ML estimates for real and hypothetical materials (not calculations):

crystal & space group & method & remark & predicted band gap [eV] \\
\hline
PdBi5 & P2/m, #10 & ML-HSE06 with spin-orbit coupling & - & 0.00 \\
Nd2Tb4O9 & P2/m, #10 & ML-hybrid DFT (HSE06) & 4f levels left out & 5.12 \\
K2BaSiTe4 & C2/m, #12 & ML-hybrid DFT (HSE06) & - & 1.92 \\
Tl4PtBi & F-43m, #216 & ML-hybrid DFT (HSE06) & - & 0.00 \\
Al3Co3Ag6Te8Se4 & Pmm2, #25 & ML-hybrid DFT (HSE06) & - & 0.07 \\
V3O4 & Pc, #7 & ML-hybrid DFT (HSE06) & - & 1.34 \\
HfZr7O16 & Pmc2_1, #26 & ML-G0W0 with spin-orbit coupling & - & 5.61 \\
ThPN3 & Pnma, #62 & ML-hybrid DFT (HSE06) & - & 3.61 \\